Estimated by a model fitted to DFT

InGaZnO4 in P2/m, complex of Ga substituting for Zn and Re on the In sublattice at nearest-neighbour separation, an ordered alloy; ML-predicted HSE06 (remark: shallow levels aren't counted); energy of the +3/+2 transition above the valence band top 1.88 eV